Crystal & Space group & System & Method & Remark & Result \\
\hline
Sr$_{x}$Pb$_{1-x}$ZrO$_{3}$ (x = 0.5)–LaGa$_{x}$Sc$_{1-x}$O$_{3}$ (x = 0.25) heterointerface, (001) orientation, at the in-plane lattice constant of SrHf$_{0.5}$Ti$_{0.5}$O$_{3}$ & - & - & an ML model of a dielectric-dependent hybrid + spin-orbit coupling & this method failed a lab check & electron barrier from the first layer into the second 1.43 eV \\
AuZnB$_{2}$ & #129 & - & ML-r²SCAN+rVV10 & - & plasma frequency 6.00 eV \\
BaSrLi$_{8}$P$_{4}$ & #96 & - & ML-r²SCAN and r²SCAN+rVV10 & - & static dielectric constant 15.5 \\
non-crystalline (ZnO)$_{0.44}$(SnO$_{2}$)$_{0.43}$(SiO$_{2}$)$_{0.13}$ & - & - & ML-r2SCAN & a learned potential made the glass & static dielectric constant 13.0 \\
RhGa contact to Si(110) & - & - & ML-r²SCAN with HSE06 band edges & this method failed a lab check & electron barrier 0.62 eV \\
non-crystalline Hf$_{0.6}$La$_{0.3}$Al$_{0.1}$O$_{0.881}$N$_{0.612}$ & - & - & ML-r²SCAN+rVV10 & a learned potential made the glass & Young's modulus 121 GPa \\
In$_{2}$AlCrS$_{6}$ & #15 & - & ML-r2SCAN & - & electron effective mass 2.65 m_e \\
HeSr$_{3}$Al$_{2}$O$_{6}$ & #139 & - & ML-r2SCAN & - & static dielectric constant 12.8 \\
amorphous CaHfO$_{3}$/Ge & - & - & ML-r²SCAN with hybrid band edges & a learned potential made the glass; this method failed a lab check & electron barrier 2.76 eV \\
V$_{3}$NiP$_{2}$ & #26 & neutral vanadium-site vacancy, V-rich & ML-r²SCAN+rVV10 & - & formation energy 1.73 eV \\
amorphous Ti63Hf29Ta8 oxide & - & - & ML-r²SCAN+rVV10 & a learned potential made the glass & density 6.01 g/cm³ \\
La2Zr5O13 & I-4m2 & - & ML-HSE06 & without LO-TO splitting & highest zone-center phonon 716 cm-1 \\